In₀.₉₃₇₅Al₀.₀₆₂₅As₀.₈₇₅Sb₀.₁₂₅/AlAs₀.₃₁₂₅Sb₀.₆₈₇₅ heterostructure, coherently strained to (001)-oriented Zn₀.₁₂₅Cd₀.₈₇₅Se by ML-HSE06 + SOC (remark: this method failed a lab check) → electron barrier from the first layer into the second 1.11 eV